Estimated by a model fitted to DFT

[estimated r2SCAN+rVV10] Pna21 BeSiN2(100) on Immm Li2PdO2(001): work of interfacial separation = 1.57 J/m^2
[estimated r2SCAN+rVV10] tetragonal Na2HgO2(001)/cubic BaO(100) interface: work of interfacial separation = 0.57 J/m^2
[estimated r2SCAN+rVV10] TaN(11-20) [P-62m]/rhombohedral RbTbS2(10-14) interface (remark: this method failed a lab check: work of separation): work of interfacial separation = 0.64 J/m^2
[estimated r2SCAN+rVV10] tetragonal CaO2(001)/orthorhombic FeSe2(010) interface: work of interfacial separation = 0.33 J/m^2
[estimated r2SCAN+rVV10] tetragonal CaWO4(001)/orthorhombic PtO2(010) interface: work of interfacial separation = 0.52 J/m^2
[estimated r2SCAN+rVV10] monoclinic TaON(100)/orthorhombic ZrO2(100) interface: work of interfacial separation = 3.02 J/m^2
[estimated r2SCAN+rVV10] hexagonal Ti2AlN(0001)/cubic RbBr(100) interface (remark: this method failed a lab check: work of separation): work of interfacial separation = 0.44 J/m^2
[estimated r2SCAN+rVV10] orthorhombic NiSb2(101)/tetragonal RuO2(110) interface: work of interfacial separation = 1.54 J/m^2
[estimated r2SCAN+rVV10] cubic NdMg2(100)/rhombohedral Ti8C5(01-12) interface: work of interfacial separation = 2.25 J/m^2
[estimated r2SCAN+rVV10] cubic PrMg2(111)/cubic SrHg(110) interface: work of interfacial separation = 1.39 J/m^2
[estimated r2SCAN+rVV10] cubic Pd(100)/tetragonal AgGaSe2(101) interface (remark: this method failed a lab check: work of separation): work of interfacial separation = 1.98 J/m^2
[estimated r2SCAN+rVV10] cubic Li(100)/tetragonal Ti5Si4(101) interface: work of interfacial separation = 2.07 J/m^2
[estimated r2SCAN+rVV10] film of Tl(0001) on HfO2(001) (baddeleyite structure) (remark: this method failed a lab check: a work of adhesion's change between two substrates): work of separation (WoS) = 0.56 J/m^2
[estimated r2SCAN+rVV10] cubic LaBi(100)/tetragonal CuGaSe2(110) interface (remark: this method failed a lab check: work of separation): work of interfacial separation = 0.66 J/m^2
[estimated r2SCAN+rVV10] cubic Cu(100)/orthorhombic Sr3P4(010) interface (remark: this method failed a lab check: work of separation): work of interfacial separation = 1.34 J/m^2
[estimated r2SCAN+rVV10] cubic Na(110)/monoclinic LaNbO4(110) interface (remark: this method failed a lab check: work of separation): work of interfacial separation = 0.7 J/m^2